One useful number: NbAl2 intermetallic has an ML-estimated Debye temperature of 560 K.
Fm-3m InMg2Yb is characterized by a room-temperature ML-estimated Debye temperature of 231 K.
Worth remembering: GaSn intermetallic has an ML-estimated Debye characteristic temperature of 230 K.
Assume the ML-estimated Debye θ of LuTi6Sn4 is 368 K.
The accepted ML-estimated Debye characteristic temperature of Mn7V3 is 480 K.
Exercise 4. Use the fact that the ML-estimated characteristic Debye temperature of CaCu2 intermetallic is 300 K.
Summary
HfBi2 intermetallic (Cmcm, orthorhombic)
ML-estimated Debye temperature Θ_D: 150 K
ML-estimated Debye temperature of SbSiS2 (space group P63/mmc, hexagonal) at 300 K: 200 K